| Formula | Method | Remark | VBM of the film relative to the substrate [eV] |
|---|---|---|---|
| Ia-3 Dy2O3(110) on Fddd Ag2SO4(001) | ML-r²SCAN+rVV10 with HSE06 band edges | 4f levels left out | -0.51 |
| R3m InSe(0001)/I-42d AgAlTe2(110) stack | ML-r²SCAN+rVV10 with HSE06 band edges | - | -0.11 |
| Pnma InSbS3(001)/I-42m Cu2ZnGeS4(001) stack | ML-r²SCAN+rVV10 with HSE06 band edges | - | -1.57 |
| P21/c Ca3WO6(10-1)/P42/mnm SnO2(100) stack | ML-r²SCAN+rVV10 with HSE06 band edges | - | -0.14 |
| Fd-3m Ag2MoO4(110) on R-3m RbLaSe2(10-14), fit 2 | ML-r²SCAN+rVV10 with HSE06 band edges | - | -0.98 |
| F-43m ZnSe(110)/Fm-3m PbSe(111) stack | ML-r²SCAN+rVV10 with HSE06 band edges | - | -1.79 |
| Fm-3m LiF(100) on C2/m As2Te3(100) | ML-r²SCAN+rVV10 with HSE06 band edges | - | -4.66 |
| F-43m AlAs(110)/P4mm PbTiO3(100) stack | ML-r²SCAN+rVV10 with HSE06 band edges | - | 1.83 |